Zn0.625Mg0.375S0.875Te0.125–Ge heterointerface, pseudomorphic on GaAs(110) | ML-HSE06 + spin-orbit coupling (remark: this method failed a lab check) | valence band offset (Zn0.625Mg0.375S0.875Te0.125 relative to Ge) -1.9 eV